Compound; Space group; Theory; Reflectance (550 nm) [%]
LaNiPdGaP; P4/nmm; ML-r2SCAN; 43